Properties predicted by machine learning for materials that may not exist (not first-principles results).

At the ML-DFT-PBEsol level, Na4Ti2O (space group C2/c) shows a G of 9.9 GPa.
At the ML-r²SCAN+rVV10 level, Sn89Nb11 glass (remark: a learned potential made the glass) shows a Young's modulus E of 48.7 GPa.
According to ML-DFT-r2SCAN, ErAu2 on β-Ga2O3(-201) has an interfacial energy σ of -2.31 J m-2.
At the ML-r²SCAN+rVV10 level, tetragonal Ga3IrBa (015) (space group I4mm, #107) shows a workfunction of 3.31 eV.
At the ML-r²SCAN+rVV10 level, orthorhombic Ga2BeSe4 (space group Pmn21, #31) shows a me* of 0.224 m_0.
At the ML-DFT-PBEsol level, orthorhombic Nb3Zn2O5N3 (100) (space group Cmc21, #36) shows an ionization energy of 6.11 eV.
According to ML-r²SCAN and r²SCAN+rVV10, triclinic ZrNdSi2SbO10 (space group P-1, #2) has a clamped-ion dielectric permittivity ε(∞) of 3.52.
According to ML-r²SCAN with HSE06 band edges, H at an interstitial site (H_i) in orthorhombic Ti2CaO5 (space group Pbam, #55) (remark: further charges may be stable) has a donor level (+1/0) above Ev of 3.73 eV.
According to ML-HSE06+SOC, the Ga0.375Al0.625As/GaP interface, pseudomorphic on GaAs(110) (remark: this method failed a lab check) has a valence band offset of Al0.625Ga0.375As with respect to GaP of -0.02 eV.
At the ML-r²SCAN, quasi-harmonic to first order level, monoclinic ReHg2O5 (space group P21/c, #14) shows an αV/3 at 300 K (r2SCAN) of 14.6 ppm/°C.
According to ML-r²SCAN+rVV10, the Y(0001)/ZrSi(210) interface (remark: this method failed a lab check) has an ideal work of separation (W_sep) of 2.67 J m-2.
According to ML-DFT-HSE06, CaGa2SiP4 (space group I-42m) has an estimated band gap of 1.24 eV.